Surrogate-model predictions

Calculations on Mo on Hf's site next to Sn on Hf's site in HfO2 [Pca21] with estimated HSE06 yield a binding energy E_b (Fermi level at the host's own trapped hole's level, energy cost of separating the pair) of 0.16 eV.